ML estimates for possibly hypothetical materials:

crystal  theory  remark  result
In0.3125Ga0.6875As/Al0.875Ga0.125P on GaP(001)  ML-HSE06 + spin-orbit coupling  this method failed a lab check  barrier height for electrons going from In<sub>0.3125</sub>Ga<sub>0.6875</sub>As to Al<sub>0.875</sub>Ga<sub>0.125</sub>P -0.10 eV
interface of In<sub>0.3125</sub>Ga<sub>0.6875</sub>As with AlN, coherently strained to (110)-oriented Ge  ML-HSE06 + spin-orbit coupling  this method failed a lab check  barrier height for electrons going from In<sub>0.3125</sub>Ga<sub>0.6875</sub>As to AlN 1.24 eV
interface of ZnS<sub>0.875</sub>Te<sub>0.125</sub> with Hg<sub>0.0625</sub>Mg<sub>0.9375</sub>S, coherently strained to (001)-oriented GaAs  ML-HSE06 + spin-orbit coupling  this method failed a lab check  barrier height for electrons going from ZnS<sub>0.875</sub>Te<sub>0.125</sub> to Hg<sub>0.0625</sub>Mg<sub>0.9375</sub>S 0.03 eV
interface of GaAs with In<sub>0.25</sub>Al<sub>0.75</sub>As<sub>0.375</sub>Sb<sub>0.625</sub>, coherently strained to (001)-oriented InP  ML-HSE06 + spin-orbit coupling  this method failed a lab check  barrier height for electrons going from GaAs to In<sub>0.25</sub>Al<sub>0.75</sub>As<sub>0.375</sub>Sb<sub>0.625</sub> 0.72 eV